Crystal  Space group  Functional  Highest polar longitudinal optical phonon frequency [cm⁻¹]
Ge1 In2 Rb1 Sb1 Te6  P-1  ML-r²SCAN+rVV10 and r²SCAN  224